Machine-learning estimates for materials that may not exist.

Compound & Theory & Remark & Result \\
\hline
LaAl0.25Y0.75O3/LaSc0.25In0.75O3 on BaHf0.5Sn0.5O3(001) & an ML model of a dielectric-dependent hybrid with spin–orbit coupling & this method failed a lab check & valence band offset of LaAl₀.₂₅Y₀.₇₅O₃ with respect to LaSc₀.₂₅In₀.₇₅O₃ -0.06 eV \\
β-(InₓGa₁₋ₓ)₂O₃ (x = 0.125)–β-(AlₓGa₁₋ₓ)₂O₃ (x = 0.75) heterointerface on a (2̄01) β-Al₁.₅Ga₀.₅O₃ substrate & an ML model of a dielectric-dependent hybrid with spin–orbit coupling & this method failed a lab check & valence band offset of β-In₀.₂₅Ga₁.₇₅O₃ with respect to β-Al₁.₅Ga₀.₅O₃ 0.61 eV \\
β-(AlₓGa₁₋ₓ)₂O₃ (x = 0.25)–β-AlₓIn₁₋ₓGaO₃ (x = 0.5) heterointerface on a (010) β-Al₀.₂₅Ga₁.₇₅O₃ substrate & an ML model of a dielectric-dependent hybrid with spin–orbit coupling & this method failed a lab check & valence band offset of β-Al₀.₅Ga₁.₅O₃ with respect to β-Al₀.₅In₀.₅GaO₃ -0.17 eV \\
CaHfO3/PbZr0.75Sn0.25O3 on SrZr0.5Ti0.5O3(001) & an ML model of a dielectric-dependent hybrid with spin–orbit coupling & this method failed a lab check & valence band offset of CaHfO₃ with respect to PbZr₀.₇₅Sn₀.₂₅O₃ -1.09 eV \\
BaSnₓTi₁₋ₓO₃ (x = 0.5)–AgTaO₃ heterointerface on a (001) LSAT substrate & an ML model of a dielectric-dependent hybrid with spin–orbit coupling & this method failed a lab check & valence band offset of BaSn₀.₅Ti₀.₅O₃ with respect to AgTaO₃ -0.98 eV \\
β-Al1.25In0.5Ga0.25O3/β-Al1.5Ga0.5O3 on β-Ga2O3(001) & an ML model of a dielectric-dependent hybrid with spin–orbit coupling & this method failed a lab check & valence band offset of β-Al₁.₂₅In₀.₅Ga₀.₂₅O₃ with respect to β-Al₁.₅Ga₀.₅O₃ 0.20 eV \\
β-Al₁.₂₅In₀.₅Ga₀.₂₅O₃–β-AlₓIn₁₋ₓGaO₃ (x = 0.5) heterointerface on a (2̄01) β-In₀.₂₅Ga₁.₇₅O₃ substrate & an ML model of a dielectric-dependent hybrid with spin–orbit coupling & this method failed a lab check & valence band offset of β-Al₁.₂₅In₀.₅Ga₀.₂₅O₃ with respect to β-Al₀.₅In₀.₅GaO₃ -0.33 eV \\
β-(AlₓGa₁₋ₓ)₂O₃ (x = 0.25)–β-Al₀.₂₅In₀.₂₅Ga₁.₅O₃ heterointerface on a (2̄01) β-Lu₂O₃ substrate & an ML model of a dielectric-dependent hybrid with spin–orbit coupling & this method failed a lab check & valence band offset of β-Al₀.₅Ga₁.₅O₃ with respect to β-Al₀.₂₅In₀.₂₅Ga₁.₅O₃ -0.01 eV \\